{"formula": "rhenium(10-10)/1L MoSi₂N₄ junction", "xc": "ML-r2SCAN+rVV10 with HSE06 band edges", "remark": "this method failed a lab check", "Schottky barrier Φn [eV]": 0.23}
{"formula": "gallium(010)/1L bismuth selenide junction", "xc": "ML-r2SCAN+rVV10 with HSE06 band edges", "remark": "this method failed a lab check", "Schottky barrier Φn [eV]": -0.79}
{"formula": "zirconium carbide (100)/1L hafnium diselenide junction", "xc": "ML-r2SCAN+rVV10 with HSE06 band edges", "remark": "this method failed a lab check", "Schottky barrier Φn [eV]": 0.17}
{"formula": "niobium nitride (100)/1L indium monoselenide junction", "xc": "ML-r2SCAN+rVV10 with HSE06 band edges", "remark": "this method failed a lab check", "Schottky barrier Φn [eV]": 0.27}
{"formula": "aluminum(110)/1L molybdenum ditelluride junction", "xc": "ML-r2SCAN+rVV10 with HSE06 band edges", "remark": "this method failed a lab check", "Schottky barrier Φn [eV]": 0.45}
{"formula": "osmium(10-10)/1L platinum disulfide junction", "xc": "ML-r2SCAN+rVV10 with HSE06 band edges", "remark": "this method failed a lab check", "Schottky barrier Φn [eV]": 1.52}
{"formula": "iridium ditelluride/1L MoSSe (S side down) junction", "xc": "ML-r2SCAN+rVV10 with HSE06 band edges", "remark": "this method failed a lab check", "Schottky barrier Φn [eV]": 0.57}
{"formula": "lead(110)/1L WSi₂N₄ junction", "xc": "ML-r2SCAN+rVV10 with HSE06 band edges", "remark": "this method failed a lab check", "Schottky barrier Φn [eV]": 0.63}
{"formula": "monolayer arsenene on Au(110)", "xc": "ML-r2SCAN+rVV10 with HSE06 band edges", "remark": "this method failed a lab check", "Schottky barrier Φn [eV]": 0.65}
{"formula": "zirconium silicon telluride/1L tin monoxide junction", "xc": "ML-r2SCAN+rVV10 with HSE06 band edges", "remark": "this method failed a lab check", "Schottky barrier Φn [eV]": 2.22}
{"formula": "nickel(110)/1L MoSSe (Se side down) junction", "xc": "ML-r2SCAN+rVV10 with HSE06 band edges", "remark": "this method failed a lab check", "Schottky barrier Φn [eV]": 0.90}
{"formula": "aluminum(111)/1L phosphorene junction", "xc": "ML-r2SCAN+rVV10 with HSE06 band edges", "remark": "this method failed a lab check", "Schottky barrier Φn [eV]": 0.41}